Machine-learning estimates, not calculations

W5Si3 (110) [I4/mcm] on SnS (100) [Pnma] by ML-estimated r²SCAN+rVV10 (remark: this method failed a lab check: work of separation) => work of separation 1.48 J m-2
Ni3P (110) [I-4] on VTc (111) [Pm-3m] by ML-estimated r²SCAN+rVV10 => work of separation 4 J m-2
Nb3Ge (111) [Pm-3n] on KLaS2 (0001) [R-3m] by ML-estimated r²SCAN+rVV10 (remark: this method failed a lab check: work of separation) => work of separation 0.43 J m-2
SnO2 (100) [P42/mnm] on AgInO2 (01-12) [R-3m] by ML-estimated r²SCAN+rVV10 => work of separation 1.29 J m-2
ThRh3 (100) [Pm-3m] on SnO (001) [P4/nmm] by ML-estimated r²SCAN+rVV10 (remark: this method failed a lab check: work of separation) => work of separation 2.36 J m-2
NdOCl (001) [P4/nmm] on Sb2Se3 (100) [Pnma] by ML-estimated r²SCAN+rVV10 => work of separation 0.26 J m-2
Pt2Si (100) [I4/mmm] on Y2BiO2 (103) [I4/mmm] by ML-estimated r²SCAN+rVV10 => work of separation 1.78 J m-2
P3121 IrGe4(10-11) on I4/mmm OsAl2(001) by ML-estimated r²SCAN+rVV10 (remark: this method failed a lab check: work of separation) => work of separation 2.58 J m-2
LiPd (10-11) [P-6m2] on Ni3C (01-12) [R-3c] by ML-estimated r²SCAN+rVV10 => work of separation 2.9 J m-2
B6As (01-12) [R-3m] on AlGaN2 (010) [Pmc21] [wurtzite (10-10)] by ML-estimated r²SCAN+rVV10 => work of separation 2.99 J m-2
Fdd2 Sr3P4(100) on Cmcm SnSe(010) by ML-estimated r²SCAN+rVV10 => work of separation 0.68 J m-2
TlInTe2 (110) [I4/mcm] on CsICl2 (01-12) [R-3m] by ML-estimated r²SCAN+rVV10 => work of separation 0.26 J m-2